Surrogate-model predictions

ML-predicted r2SCAN+rVV10 run on D03 LaMg3 (111)/cubic TbHg (110) junction finished: work of separation = 1.91 J/m²
ML-predicted r2SCAN+rVV10 run on P6/mmm CoSn(10-10) on Pm-3m NdB6(111) finished: work of separation = 2.08 J/m²
ML-predicted r2SCAN+rVV10 run on cubic LuS (100)/hexagonal Ti5Si3 (0001) junction finished: work of separation = 2.05 J/m²
ML-predicted r2SCAN+rVV10 run on W (110)/W2B (101) (CuAl2 type) stack (remark: this method has passed no lab check, and failed one on pairs that react) finished: work of separation = 5.7 J/m²
ML-predicted r2SCAN+rVV10 run on cubic GaP (110)/hexagonal PbI2 (0001) [4H polytype] junction finished: work of separation = 0.19 J/m²
ML-predicted r2SCAN+rVV10 run on P63/mmc GaS(0001) on Fm-3m GeTe(111) finished: work of separation = 0.23 J/m²
ML-predicted r2SCAN+rVV10 run on FeB-type ZrGe (010)/cubic CaS (100) junction (remark: this method failed a lab check: work of separation) finished: work of separation = 0.74 J/m²
ML-predicted r2SCAN+rVV10 run on tetragonal Zr2Si (101)/cubic NbO (100) junction finished: work of separation = 3.08 J/m²